{"compound": "KAgS₂O₈", "space_group": "P-1, #2", "method": "ML-G0W0 with spin-orbit coupling", "predicted energy gap [eV]": 2.78}
{"compound": "In₂Rb₄Te₅", "space_group": "P-1, #2", "method": "ML-G0W0 with spin-orbit coupling", "predicted energy gap [eV]": 2.84}
{"compound": "B₂Rh₂O₇", "space_group": "Fd-3m, #227", "method": "ML-HSE06", "predicted energy gap [eV]": 0.00}
{"compound": "SrLi₂GeTe₄", "space_group": "I-42m, #121", "method": "ML-HSE06", "predicted energy gap [eV]": 0.79}
{"compound": "GeSiTeSe3", "space_group": "P1", "method": "ML-GW (G0W0 from r²SCAN)", "predicted energy gap [eV]": 2.22}
{"compound": "AmGdLa₂NaO₈", "space_group": "I-4m2, #119", "method": "ML-HSE06", "predicted energy gap [eV]": 2.07}
{"compound": "K3Zn2SiGeAs5", "space_group": "I-4", "method": "ML-QSGW", "predicted energy gap [eV]": 1.88}
{"compound": "Ta3WTe6", "space_group": "P6322", "method": "ML-HSE06", "predicted energy gap [eV]": 0.00}
{"compound": "SnCu₂Te₃", "space_group": "Cc, #9", "method": "ML-HSE06", "predicted energy gap [eV]": 0.31}
{"compound": "Cs3K3Pd3Br4Cl8", "space_group": "Amm2", "method": "ML-HSE06", "predicted energy gap [eV]": 2.76}
{"compound": "LuAgTe2", "space_group": "P-1", "method": "ML-HSE06", "predicted energy gap [eV]": 1.39}
{"compound": "Sr3InCl3F6", "space_group": "P63/m", "method": "ML-HSE06", "predicted energy gap [eV]": 5.77}
{"compound": "Cu16CoIn7O32", "space_group": "P1", "method": "ML-HSE06", "predicted energy gap [eV]": 1.36}
{"compound": "HgBaBr₄", "space_group": "I4₁/a, #88", "method": "ML-HSE06", "predicted energy gap [eV]": 3.38}
{"compound": "Mo₆Mg₃Cs₂O₁₆", "space_group": "P-3m1, #164", "method": "ML-HSE06", "predicted energy gap [eV]": 2.57}
{"compound": "TaLi₃S₄", "space_group": "P-1, #2", "method": "ML-HSE06 with spin-orbit coupling", "predicted energy gap [eV]": 2.63}
{"compound": "TiZnCa₂O₆", "space_group": "P2₁/c, #14", "method": "ML-HSE06", "predicted energy gap [eV]": 1.54}
{"compound": "C₁₂H₁₂CuN₁₂", "space_group": "C2/c, #15", "method": "ML-HSE06", "predicted energy gap [eV]": 3.59}
{"compound": "TiMnSrO₅", "space_group": "I4₁/acd, #142", "method": "ML-HSE06", "predicted energy gap [eV]": 2.77}
{"compound": "Ca₃P₂", "space_group": "R-3c, #167", "method": "ML-HSE06", "predicted energy gap [eV]": 2.15}
{"compound": "BiSn₂F", "space_group": "P-1, #2", "method": "ML-HSE06", "predicted energy gap [eV]": 0.00}
{"compound": "Ag₉Ge₂O₈I", "space_group": "C2/m, #12", "method": "ML-HSE06", "predicted energy gap [eV]": 1.20}
{"compound": "In₂Hf₆N", "space_group": "P-3m1, #164", "method": "ML-HSE06", "predicted energy gap [eV]": 0.00}
{"compound": "ordered BaMg₀.₅Zn₀.₅SbTe₄", "space_group": "R3m, #160", "method": "ML-HSE06", "predicted energy gap [eV]": 0.09}
{"compound": "PtBaCl₆", "space_group": "C2, #5", "method": "ML-HSE06", "predicted energy gap [eV]": 3.13}
{"compound": "CsKPaBr6", "space_group": "P-31c", "method": "ML-HSE06", "predicted energy gap [eV]": 3.37}
{"compound": "GeSi₂N₄", "space_group": "Pnma, #62", "method": "ML-DD-r²SCANH with spin-orbit coupling", "predicted energy gap [eV]": 5.80}
{"compound": "ordered CuAlTe₁.₅Se₀.₅", "space_group": "C2, #5", "method": "ML-HSE06", "predicted energy gap [eV]": 2.07}
{"compound": "Mg3BeTe4", "space_group": "P-43m", "method": "ML-HSE06", "predicted energy gap [eV]": 3.14}
{"compound": "RuCaSr₂O₆", "space_group": "P2₁/c, #14", "method": "ML-HSE06", "predicted energy gap [eV]": 0.75}
{"compound": "Lu₂BaH₄O₂", "space_group": "P-3m1, #164", "method": "ML-HSE06", "predicted energy gap [eV]": 2.24}
{"compound": "ordered Li₂Mg₃NpBi₂Te₁.₅Se₇.₅", "space_group": "P-1, #2", "method": "ML-HSE06", "predicted energy gap [eV]": 1.57}